P-3m1 Ta2C(0001) on Imma Zn2SnO4(100) [spinel (110)]
functional: ML-r²SCAN+rVV10
remark: this method failed a lab check
ideal work of separation: 3.61 J m-2

Fm-3m Pt(111) on I41/a BaMoO4(001)
functional: ML-r²SCAN+rVV10
remark: this method failed a lab check
ideal work of separation: 0.80 J m-2

film of cubic Cu(100) on hexagonal Pd2Si(10-10)
functional: ML-r²SCAN+rVV10
remark: this method failed a lab check
ideal work of separation: 3.20 J m-2

film of cubic ScPt(110) on cubic Pb(100)
functional: ML-r²SCAN+rVV10
remark: this method failed a lab check
ideal work of separation: 1.61 J m-2

film of cubic Nb(110) on cubic ScPt3(100)
functional: ML-r²SCAN+rVV10
remark: this method failed a lab check
ideal work of separation: 5.37 J m-2

film of monoclinic NbSb2(20-1) on rhombohedral Bi4Te3(10-14)
functional: ML-r²SCAN+rVV10
remark: this method failed a lab check
ideal work of separation: 0.80 J m-2

film of hexagonal CdBr2(0001) [4H polytype] on hexagonal LiO(0001)
functional: ML-r²SCAN+rVV10
remark: this method failed a lab check
ideal work of separation: 0.25 J m-2

film of hexagonal BaNiO3(10-10) on hexagonal NiSb(0001)
functional: ML-r²SCAN+rVV10
remark: this method failed a lab check
ideal work of separation: 1.67 J m-2

Fm-3m Ag(100) on R3m KNO3(11-20)
functional: ML-r²SCAN+rVV10
remark: this method failed a lab check
ideal work of separation: 0.33 J m-2

film of hexagonal Li3P(0001) on tetragonal MoO2(101)
functional: ML-r²SCAN+rVV10
remark: this method failed a lab check
ideal work of separation: 1.54 J m-2

film of cubic C(100) on orthorhombic AlInN2(100) [wurtzite (11-20)]
functional: ML-r²SCAN+rVV10
remark: this method failed a lab check
ideal work of separation: 3.99 J m-2

film of orthorhombic PbZrO3(100) on orthorhombic ZrO2(100), fit 2
functional: ML-r²SCAN+rVV10
remark: this method failed a lab check
ideal work of separation: 0.93 J m-2